Task: estimate the ML-r²SCAN result for a neutral O vacancy in NaBTeO5 (P21/c) (O-rich).
Answer: E_form 2.1 eV